CoTaSi2 [#63] / ML-DFT-r2SCAN / enthalpy of formation -0.4 eV atom⁻¹
amorphous W60P36K4 oxide / ML-DFT-r2SCAN (remark: a learned potential made the glass) / DC dielectric constant 9
Si27.4La4.7Ta1.7O66.2 glass / ML-DFT-HSE06 (remark: a learned potential made the glass) / estimated band gap (tail states included) 5.7 eV
Ba2BiAlS5 [Cmc21] / ML-DFT-r2SCAN (remark: without LO-TO splitting) / top zone-centre optical mode 485 1/cm
silicon-tellurium glass (14 at.% Si and 86 at.% Te) / ML-r2SCAN+D3 (remark: a learned potential made the glass) / formation energy per atom 0.1 eV atom⁻¹
C16H22STi [P-1], (1-10) surface, from the bulk band edges / ML-DFT-HSE06 / E_vac − E_VBM 5.0 eV
C4H24B2MgN4 [#18] / ML-r2SCAN+rVV10 / electron effective mass m* 0.9 m_0
Cu(111) on CaTiO3(001) (orthorhombic perovskite structure) / ML-r2SCAN+rVV10 (remark: this method failed a lab check) / interfacial cleavage energy 0.9 J m-2
Rh3Ru4Sn6NiLa6 [#119] / ML-r2SCAN, quasi-harmonic to first order / r²SCAN orientation-averaged coefficient of linear thermal expansion at 300 K 9 ppm/°C
Al2GeO6H2 [#36], As(Ge) defect / ML-DFT-HSE06 (remark: further charges may be stable) / (1+/0) CTL above the VBM 4.1 eV
amorphous Mg0.6Hf0.4O1.8 on 4H-SiC / ML-r2SCAN with hybrid band edges (remark: a learned potential made the glass; this method failed a lab check) / conduction band discontinuity (barrier for electrons) 0.8 eV
Al3GaN4 [#186] / ML-DFT-HSE06 / estimated band gap 5.0 eV